Na₀.₅Ag₀.₅Ta₀.₅Nb₀.₅O₃–LaₓBi₁₋ₓScO₃ (x = 0.5) heterointerface grown on NaTa₀.₂₅Nb₀.₇₅O₃(001) by an ML model of a dielectric-dependent hybrid+SOC (remark: this method failed a lab check) -> conduction band offset ΔE_c (positive if lower in Na₀.₅Ag₀.₅Ta₀.₅Nb₀.₅O₃) 1.07 eV
orthorhombic Y₃NbO₇ in Cmcm, yttrium vacancy diffusion, ion charge: 3, path: the easiest by ML-HSE06 on a learned potential's paths -> migration barrier 2.15 eV
rhombohedral NiS(10-11) contact to cubic InP(111)B by ML-r2SCAN+rVV10 with HSE06 band edges (remark: this method failed a lab check) -> Schottky barrier Φ_n 0.68 eV
cubic TmMg(110) contact to tetragonal AlGaAs₂(001) [zincblende (100)] by ML-r2SCAN+rVV10 with HSE06 band edges (remark: this method failed a lab check; 4f levels left out) -> Schottky barrier Φ_n 0.82 eV
Rb3Zn2Si2AgSe8 in Pmn21 by ML-r²SCAN -> ε_s 8.6
triclinic Ge₂AuP₂O in P-1, at 300 K by ML-r²SCAN -> isotopically pure lattice thermal conductivity 2.64 W/m-K
amorphous WSrSiON (20.7 at.% W, 9.5 at.% Sr, 4.9 at.% Si, 31.8 at.% O and 33.1 at.% N) by ML-r²SCAN (remark: a learned potential made the glass) -> low-frequency dielectric constant 14.3
TiSi₂(010) (Cmcm) contact to rutile CoF₂(100) by ML-r2SCAN+rVV10 with HSE06 band edges (remark: this method failed a lab check) -> Schottky barrier Φ_n 2.37 eV
amorphous Ga–Ge–Se (20 at.% Ga, 8 at.% Ge and 72 at.% Se) by ML-r2SCAN+rVV10 (remark: a learned potential made the glass) -> Young's modulus (Y) 20.5 GPa
Cu2GaAlO4 in P-3m1, Mg on Cu's site by ML-HSE06 (remark: further charges may be stable) -> transition level ε(+/0) measured from the VBM 2.54 eV
cubic AcMg₂In in Fm-3m, paired Mg-on-In and In-on-Mg antisites, charge: 0 by ML-r²SCAN -> formation energy of a pair of neighbouring anti-site defects 0.32 eV
Rb2NbF6 in P-3m1 by ML-r²SCAN -> predicted band-gap energy 0.82 eV